Estimates only: a machine-learned model predicted what each named method would give, and no value below is a calculation or measurement. Some random noise has been added.

For the interface between Ir(111) and ruthenium diboride-type RuB2(110) containing a sheet density of 3.0e14 C atoms per cm² (remark: this method has passed no lab check, and failed one on pairs that react), the work of separation expected from ML-predicted r2SCAN+rVV10 is 3.62 J/m2.
The ML-predicted HSE06 sequential binding energy (energy with which the preformed neutral cluster holds one further neutral interstitial) for the complex formed when interstitial Hf joins the vacancy-dopant cluster Se3V in Ge is 2.55 eV.
For the 1NN complex of Zr at an interstitial site with substitutional Pt in silicon, ML-predicted HSE06 gives the pair dissociation energy (energy needed to split the neutral pair into isolated neutral defects) as about 1.75 eV.
With ML-predicted HSE06, the pair binding energy (neutral charge states, negative if unbound) for P occupying one Ga site directly beside an extra N atom between lattice sites in zinc-blende GaSb is 2.1 eV.
The ML-predicted r2SCAN prediction for the solute segregation energy (energy with the dopant at its preferred interface site less that with it in the semiconductor) of one Zn atom in an interstitial position at the boundary between Si(001) and a film of ZrCr2 (relaxed from COD 1524738) (remark: an idealized interface) is -2.3 eV.
In the ML-predicted HSE06 description of the nearest-neighbour pair of B at an interstitial site and Ag substituting for La in LaAlO3, the pair binding strength (energy by which the neutral pair lies below its separate neutral constituents) is about 6.3 eV.
